Estimated by a model fitted to DFT

When the N_i-C_S complex in 2H-moly disulfide (P6_3/mmc, #194) is calculated with ML-predicted HSE06 hybrid DFT, the binding energy for Fermi level at the valence band maximum (energy released on pairing) is 1.91 eV.